Keep in mind that the ML-estimated microhardness of Na4Sm2Cd2S7 is 1.6 GPa.
Update: Te4PI3 ML-estimated H_V is 0.77 GPa.